# ML-estimated enthalpy of formation of Cl<sub>19</sub>Nb<sub>2</sub>Y<sub>3</sub>: -2.03 eV per atom

In addition, the ML-estimated formation enthalpy of Li5Sm6TlS13 is -1.96 eV/at..

Likewise, SbSi2 possesses an ML-estimated formation enthalpy per atom of -0.04 eV/atom.

Per our discussion, TiTeS5 has an ML-estimated formation energy of -0.69 eV per atom.